Estimates for ideal, clean interfaces

- Fm-3m Ag (100)/Pm-3m LaPd3 (111) stack: surrogate r2SCAN+rVV10 interfacial work of separation 2.2 J/m²